Rough figures, taken from calculations and perturbed at random.

The approximate HSE06 data give the metastable acceptor level (-1/0) above E$_v$ for zirconium incorporated on the scandium sublattice complexed with a scandium vacancy in cubic Sc$_2$O$_3$ as 1.82 eV.
Checked the approximate r²SCAN dopant energy on the As lattice site in the second GaAs atomic layer from the interface, relative to the primary interface site for the Al$_{0.25}$Ga$_{0.75}$As/GaAs(001) heterostructure with an interfacial As atom replaced by P (1.56×10¹⁴ per cm²) and got about 0.02 eV.
At the approximate r2SCAN+rVV10 with HSE06 band edges level, the conduction band lineup (WSi$_2$N$_4$ measured from SnSe$_2$) for a WSi$_2$N$_4$/SnSe$_2$ van der Waals heterostructure (remark: unreliable, as it has next to no gap) is about 1.80 eV.
The approximate r²SCAN result for the highest transition state energy for dopant hopping of In migration by the vacancy mechanism in TiN (Fm-3m, rock-salt, on Ti's site, paired with a vacancy of Ti) is about 2.20 eV.
The approximate HSE06 value of the donor level (0/+1) above E$_v$ for indium incorporated on the hafnium sublattice complexed with an interstitial lithium atom in monoclinic HfO$_2$ is 0.60 eV.
The approximate r²SCAN data give the ideal work of separation with unrelaxed surfaces for largely disordered Pb$_3$Ni/a-HfSiO$_4$, interfacial oxygen 7 nm⁻² (remark: a learned potential made the glass) as about 1.25 J/m².
What does approximate r2SCAN with HSE06 band edges give for the Φ$_{Bn}$ of CdTe(110) covered by Pt (remark: this method failed a lab check: a barrier's change between two contacts on one III–V crystal; this method failed a lab check: a barrier's change between two nitrides or other such compounds on Si or Ge)? 0.70 eV.
Entry for indium in cobalt at 800 K: approximate r²SCAN GB segregation free energy = -0.82 eV.
